Machine-learning estimates for materials that may not exist (not calculations)

With ML-DFT (LDA), we obtain for TbScPd2 (space group Fm-3m) an E_form of -0.9 eV atom⁻¹.
Calculations on PbLiCoO3 (space group P3m1) with ML-r2SCAN+U yield an E_form of -1.4 eV atom⁻¹.
With ML-DFT (r2SCAN), we obtain for Yb14NbCu (space group P-6m2) an E_form of 0.0 eV atom⁻¹.
Calculations on KMnAlH6 (space group Cm) with ML-DFT (r2SCAN) yield an E_form of -0.1 eV atom⁻¹.
With ML-r2SCAN+rVV10, we obtain for Fr2NaLaI6 (space group Fm-3m) an E_form of -1.7 eV atom⁻¹.
Calculations on Y9Zn12Co8Rh4 (space group Pca2_1) with ML-DFT (r2SCAN) yield an E_form of -0.4 eV atom⁻¹.
Calculations on Ba2Si2Ag2O7 (space group Ibca) with ML-DFT (r2SCAN) yield an E_form of -2.5 eV atom⁻¹.
With ML-hybrid DFT (HSE06), we obtain for Mg8Sr8O7N8S (space group P1) an E_form of -1.6 eV atom⁻¹.
With ML-r2SCAN+rVV10, we obtain for Na3Lu2UTe6 (space group C2/m) an E_form of -1.4 eV atom⁻¹.
Calculations on Mg2Ge4PdAu4 (space group Immm) with ML-r2SCAN+rVV10 yield an E_form of -0.2 eV atom⁻¹.
With ML-DFT (r2SCAN), we obtain for scandium(III) tellurite (space group P6_3/m) an E_form of -2.1 eV atom⁻¹.
Calculations on ZnHf2O5 (space group Pca21) with ML-DFT (r2SCAN) yield an E_form of -3.2 eV atom⁻¹.